Approximate values: calculated results with some random noise added.

Approximate HSE06 | vacancy-assisted diffusion of substitutional S on O sites in zirconium silicate (ZrSiO$_4$) (I4$_1$/amd, zircon-type, neutral charge state) (remark: At the highest saddle the closed shell isn't the lowest electronic state) | energy of the highest-lying transition state in which the impurity atom moves | about 3.6 eV
The approximate r²SCAN functional places the solute energy relative to the main interface site (substituted for Al, second atomic layer on the Al$_{0.25}$Ga$_{0.75}$As side) for Sc in place of Al or Ga at the interface of Al0.25Ga0.75As on GaAs(001) (1.56×10¹⁴ per cm²) at about 0.04 eV.
Approximate HSE06 puts the binding energy E$_b$ (neutral pair from neutral constituents, positive means attraction) for Ge on the Ga site neighboring Zn on the Ga site in β-gallium(III) oxide at about 3.99 eV.
For YSi on AlGaN2(0001) (remark: this method failed its lab check), the Schottky barrier to the conduction band expected from approximate r2SCAN with HSE06 band edges is about -0.47 eV.
Our approximate r2SCAN with HSE06 band edges estimate of the Schottky barrier to the conduction band for a TaMoN contact on BeTe(001) (remark: this method failed its lab check) is 2.00 eV.
According to approximate r²SCAN, the solute segregation energy at the strongest trapping site for K solute in Ni at 750 K equals about -1.87 eV.
For Cmcm ZrSi(010) on R-3c Ga2O3(10-11) (remark: this method failed a lab check: work of separation), approximate r2SCAN+rVV10 gives the work of separation as 1.6 J m-2.
Property: shift in the Schottky barrier for electrons; system: the boron dopant replacing silicon at site 1 of atomic plane 3 (coordinated by 4 Si) at the interface between silicon and amorphous Ti$_{0.50}$Si$_{0.50}$, sample 5; approximate HSE06 with spin–orbit coupling value: about 0.5 eV.
What does approximate HSE06 give for the metastable transition level ε(2−/3−) measured down from the CBM of C on the O site neighboring Mg on the Hf site in monoclinic hafnia? about 1.27 eV.
The approximate HSE06 value of the segregation energy from bulk Si$_{0.5}$Ge$_{0.5}$ for substitutional B on Ge or Si sites at the Si$_{0.5}$Ge$_{0.5}$/Ge(001) interface (incorporated dose: 1.55x10^14 at/cm2) (remark: the alloy is an ordered stand-in) is about -0.19 eV.
If you need the binding energy E$_b$ (neutral pair from neutral constituents, positive means attraction) for the C self-interstitial neighboring the C self-interstitial in cubic diamond (carbon), approximate HSE06 gives 7.15 eV.
We report the approximate HSE06 binding energy E$_b$ (Fermi level at the host's own trapped hole's level, positive means attraction) for Mg on Zr's site next to Ta on Zr's site in monoclinic ZrO2 (P21/c) (remark: the host may rearrange around Mg_Zr–Ta_Zr(+2); the host may rearrange around Mg_Zr(+2)) as about -0.01 eV.
Based on approximate r²SCAN, the migration barrier for 3D percolation for interstitial Br diffusion in aluminum arsenide (AlAs) (1- charge state) is estimated at about 0.98 eV.
Checked the approximate r²SCAN migration energy barrier along the [0 1 0] direction for C migration by the vacancy mechanism in Al2O3 (C2/m, θ-phase, on O's site, paired with a vacancy of O, charge -2) (remark: At the highest saddle the closed shell isn't the lowest electronic state) and got 3.63 eV.
